Machine-learning estimates, not calculations

Task: estimate the ML-estimated HSE06 result for W on Hf's site next to interstitial Mn in ferroelectric orthorhombic HfO2 (remark: shallow levels aren't counted).
Answer: -1/-2 ionization level above the VBM 4.83 eV